Source of all values: a machine-learned model estimating the named method's output, not calculations or measurements. Some random noise has been added.

Using surrogate HSE06, we find that the total association energy (energy released when the vacancy and all dopants come together, all species neutral) for a cluster of two Bi and one C substituted next to a vacancy in Ge is 3.72 eV.
Note that the surrogate HSE06 defect-pair binding energy for the 1NN complex of interstitial Nb with C at an interstitial site in Si (remark: all defects neutral) is 1.4 eV.
Here the defect-defect binding energy for a substitutional Ta atom immediately neighbouring Ba substituting for Si in silicon (remark: all defects neutral) is given by surrogate HSE06 as 3.38 eV.
For the neutral complex binding energy of the Hf-on-Ge substitution with Mo at a site normally held by Ge as its nearest neighbour in Ge (Fd-3m), surrogate HSE06 yields about 1.4 eV.
In surrogate HSE06, the pair binding energy (neutral charge states, negative if unbound) associated with a pair of adjacent defects in SiGe, ordered as zinc blende (the real alloy is random) comprising a single Cu atom replacing Si and La occupying one Ge site is 1.8 eV.
The surrogate HSE06 result for the interstitial binding energy (relative to the existing neutral cluster and a distant neutral interstitial, positive if bound) of a vacancy whose nearest neighbours include one S in Ge after capturing an interstitial Cl atom is about 2.9 eV.
